# Values estimated by a neural network for materials that may not exist

Q: What does ML-r2SCAN+rVV10 give for GeS(001) on a TaBO₄(110) substrate (remark: this method failed a lab check)?
A: The interface separation energy is 0.30 J m⁻².

Task: estimate the ML-r2SCAN+rVV10 result for NbB(010) on a Ba₃Nb₂O₈(0001) substrate (remark: this method failed a lab check).
Answer: interface separation energy 1.12 J m⁻²

Q: What does ML-r2SCAN+rVV10 give for Cd₂GeAs₄(001) on a SiCe(110) (F4̄3m) substrate (remark: this method failed a lab check)?
A: The interface separation energy is 1.45 J m⁻².

Task: estimate the ML-r2SCAN+rVV10 result for SrHg(110) on a Ta₃N₅(001) substrate (remark: this method failed a lab check).
Answer: interface separation energy 1.92 J m⁻²

Task: estimate the ML-r2SCAN+rVV10 result for Fm-3m Ag(110) on R-3m CaCN2(01-12) (remark: this method failed a lab check).
Answer: interface separation energy 0.64 J m⁻²

Task: estimate the ML-r2SCAN+rVV10 result for Ar(110) on a Cu(111) substrate, coincidence cell 3 (remark: this method failed a lab check).
Answer: interface separation energy 0.27 J m⁻²

Q: What does ML-r2SCAN+rVV10 give for Ag₃Sn(100) on a Ni₃P(110) substrate (remark: this method failed a lab check)?
A: The interface separation energy is 2.00 J m⁻².

Task: estimate the ML-r2SCAN+rVV10 result for AlGaAs₂(100) [zincblende (110)] on an Al₆Ge₅(101̄1) substrate (remark: this method failed a lab check).
Answer: interface separation energy 1.45 J m⁻²

Task: estimate the ML-r2SCAN+rVV10 result for LiBr(100) on a Sb₂Se₃(100) substrate (remark: this method failed a lab check).
Answer: interface separation energy 0.20 J m⁻²

Task: estimate the ML-r2SCAN+rVV10 result for NiTe₂(0001) on a BP(100) substrate (remark: this method failed a lab check).
Answer: interface separation energy 1.22 J m⁻²

Task: estimate the ML-r2SCAN+rVV10 result for CoGa₃(111) on a GaSb(110) substrate (remark: this method failed a lab check).
Answer: interface separation energy 1.35 J m⁻²

Task: estimate the ML-r2SCAN+rVV10 result for SiSe₂(010) on an Y₂C₃(100) substrate (remark: this method failed a lab check).
Answer: interface separation energy 1.04 J m⁻²

Q: What does ML-r2SCAN+rVV10 give for hexagonal MoS₂(0001) on a TeO₂(100) substrate (remark: this method failed a lab check)?
A: The interface separation energy is 0.24 J m⁻².

Q: What does ML-r2SCAN+rVV10 give for PdHg(110) on a Rb₂S₅(001) substrate (remark: this method failed a lab check)?
A: The interface separation energy is 0.69 J m⁻².

Q: What does ML-r2SCAN+rVV10 give for ZrSe₂(0001) on a CaNb₂O₄(010) substrate (remark: this method failed a lab check)?
A: The interface separation energy is 1.09 J m⁻².

Q: What does ML-r2SCAN+rVV10 give for Al(110) on a SnTe(100) substrate (remark: this method failed a lab check)?
A: The interface separation energy is 0.84 J m⁻².

Q: What does ML-r2SCAN+rVV10 give for Ba₂ZnBi₂(010) on a NbAs₂(201̄) substrate (remark: this method failed a lab check)?
A: The interface separation energy is 1.01 J m⁻².

Q: What does ML-r2SCAN+rVV10 give for InGaO₃(101̄2) on a BeTe(110) substrate (remark: this method failed a lab check)?
A: The interface separation energy is 1.50 J m⁻².

Task: estimate the ML-r2SCAN+rVV10 result for Cu₂ZnSiS₄(010) on a Ge(110) substrate, coincidence cell 3 (remark: this method failed a lab check).
Answer: interface separation energy 0.62 J m⁻²

Task: estimate the ML-r2SCAN+rVV10 result for Sn(101) on a Zr₃N₄(100) substrate (remark: this method failed a lab check).
Answer: interface separation energy 1.24 J m⁻²

Task: estimate the ML-r2SCAN+rVV10 result for LiZnP(110) on a rhombohedral Ga₂O₃(101̄1) substrate (remark: this method failed a lab check).
Answer: interface separation energy 1.39 J m⁻²

Task: estimate the ML-r2SCAN+rVV10 result for Pt₂Ge₃(100) on a TeO₂(101) substrate (remark: this method failed a lab check).
Answer: interface separation energy 1.04 J m⁻²

Q: What does ML-r2SCAN+rVV10 give for SnTe(100) on a SnO₂(100) substrate (remark: this method failed a lab check)?
A: The interface separation energy is 0.66 J m⁻².

Q: What does ML-r2SCAN+rVV10 give for ZnSnP₂(110) on a LaInO₃(001) substrate (remark: this method failed a lab check)?
A: The interface separation energy is 1.55 J m⁻².